Within ML-r2SCAN+rVV10, Sc2KF7 (Cmmm, #65) is found to have a hole mass of 6.1 m_e.
Within ML-r2SCAN+U, Ge2S13P3 (P-1, #2) is found to have a hole mass of 4.1 m_e.
Bi2MgSr2 (Ibam, #72) was studied in ML-r2SCAN+rVV10, where its hole mass equals 0.36 m_e.
C13H12Cl2N2OCa (P-1, #2) was studied in ML-r2SCAN+rVV10, where its hole mass equals 8.3 m_e.